Q: What does ML-r²SCAN with HSE06 band edges give for a gold dopant on a tin site (Au_Sn) in barium copper tin sulfide in No. 152 (remark: further charges may be stable)?
A: The transition level above valence band (+1/0) is 0.30 eV.

Q: What does ML-r²SCAN with HSE06 band edges give for a fluorine dopant on an oxygen site (F_O) in cadmium metavanadate in No. 12 (remark: further charges may be stable)?
A: The transition level above valence band (+1/0) is 2.24 eV.

Task: estimate the ML-r²SCAN with HSE06 band edges result for a lanthanum dopant on a calcium site (La_Ca) in dicalcium germanate in No. 55 (remark: further charges may be stable).
Answer: transition level above valence band (+1/0) 4.55 eV

Q: What does ML-r²SCAN+rVV10 with HSE06 band edges give for Sn on Ga's site in InGaAlSb3 in Imm2 (remark: further charges may be stable)?
A: The transition level above valence band (+1/0) is 0.92 eV.

Task: estimate the ML-HSE06 hybrid DFT result for Pr on Zn's site in ZnTe in F-43m (remark: further charges may be stable; 4f levels left out).
Answer: transition level above valence band (+1/0) 2.03 eV

Q: What does ML-DD-RSH-CAM give for an aluminum dopant on a silicon site (Al_Si) in Zn₂GeSiN₄ in No. 82 (remark: further charges may be stable)?
A: The transition level above valence band (+1/0) is 0.43 eV.

Q: What does ML-HSE06 hybrid DFT give for interstitial H in Os2Si3 in Pbcn (remark: further charges may be stable)?
A: The transition level above valence band (+1/0) is 1.47 eV.

Q: What does ML-r²SCAN with HSE06 band edges give for a magnesium self-interstitial (Mgᵢ) in dimagnesium silicate in No. 62 (remark: further charges may be stable)?
A: The transition level above valence band (+1/0) is 6.43 eV.

Q: What does ML-r²SCAN with HSE06 band edges give for Se on O's site in B2O3 in Cmc21 (remark: further charges may be stable)?
A: The transition level above valence band (+1/0) is 2.44 eV.

Task: estimate the ML-r²SCAN with HSE06 band edges result for Li on Zn's site in SrZnO2 in Pnma (remark: further charges may be stable).
Answer: transition level above valence band (+1/0) 0.50 eV

Task: estimate the ML-r²SCAN with HSE06 band edges result for a sulfur self-interstitial (Sᵢ) in MgZnS₂ in No. 115 (remark: further charges may be stable).
Answer: transition level above valence band (+1/0) 0.52 eV

Task: estimate the ML-r²SCAN+rVV10 with HSE06 band edges result for a silicon dopant on a gallium site (Si_Ga) in gallium(III) antimonide in No. 186 (remark: further charges may be stable).
Answer: transition level above valence band (+1/0) 0.72 eV